formula & space group & functional & volume-specific absorption cross-section σ_abs/V of a small sphere in H₂O (400–700 nm) [μm²/μm³] \\
\hline
Sn₈BaO₃ & C2/m & ML-DFT (r2SCAN) & 12.1 \\
Ru₅PtZn₆ & Immm & ML-DFT (r2SCAN) & 17.9 \\
Mg₇Zn₆Au₇ & P2₁/m & ML-DFT (r2SCAN) & 12.3 \\
LiAlGe & P63/mmc & ML-DFT (r2SCAN) & 5.48 \\
Al₃Cr₆CoSe₁₆F₂ & Fd3̄m & ML-DFT (r2SCAN) & 8.42 \\
Pd₂Au₅Sn₂ & C2/m & ML-DFT (r2SCAN) & 19.3 \\
ordered Ba₀.₅Ca₀.₅GaSn & P6₃/mmc & ML-DFT (r2SCAN) & 11.5 \\
Cu₅Fe₂Se₇ & Cc & ML-DFT (r2SCAN) & 20.1 \\
Co3Sn2 & P4/mbm & ML-DFT (r2SCAN) & 14.7 \\
Ta₄Nb₅In₃W₅ & P4/nmm & ML-DFT (r2SCAN) & 10.9 \\
YZn₂Si & P4/mmm & ML-DFT (r2SCAN) & 11.9 \\
Ti₄Sb₃ & I4̄3d & ML-DFT (r2SCAN) & 14.5 \\
Nb2GeAs & P4mm & ML-DFT (r2SCAN) & 11.0 \\
GaRh₄Cu₂ & C2/m & ML-DFT (r2SCAN) & 11.2 \\
Mg₇Zr₂GaNiIr & F4̄3m & ML-DFT (r2SCAN) & 13.5 \\
La₂AuSiN & P2₁/m & ML-DFT (r2SCAN) & 16.2 \\
ZnGa₃Bi₃ & P6₃/m & ML-DFT (r2SCAN) & 6.35 \\
Rh5GaZn4 & P4/mmm & ML-DFT (r2SCAN) & 19.6 \\
Sr₂Pd₃CuSi₄ & P4̄m2 & ML-DFT (r2SCAN) & 36.5 \\
VFe₃Si₂Ag₂Pd₆ & C2/m & ML-DFT (r2SCAN) & 15.9 \\
Y₂AlS & Cmcm & ML-r2SCAN+rVV10 & 28.5 \\
Y₃Rh₂Ti₄ & C2/m & ML-DFT (r2SCAN) & 16.0 \\
MnGeP₆ & C2/m & ML-DFT (r2SCAN) & 7.81 \\
Zr₄Ru₅Si & P4/mmm & ML-DFT (r2SCAN) & 9.1 \\
NaBi3O6 & Cmc21 & ML-DFT (r2SCAN) & 6.76 \\
La₄SCr₂ & I4̄2d & ML-r2SCAN+rVV10 & 19.6 \\
ordered Ba₀.₅Sr₀.₅Sn & Pmc2₁ & ML-DFT (r2SCAN) & 12.5 \\
Ba₁₂ZnGaNiPd₃ & P4/nmm & ML-DFT (r2SCAN) & 35.5 \\
Ta₃V₃C & P4/mmm & ML-DFT (r2SCAN) & 11.8 \\
Mg₂Hf₅PtB₂ & C2/m & ML-DFT (r2SCAN) & 17.6 \\
Ba₂InP₂ & Cmc2₁ & ML-r2SCAN+rVV10 & 8.27 \\
Sc3Ge3NbC8 & R-3m & ML-DFT (r2SCAN) & 15.1 \\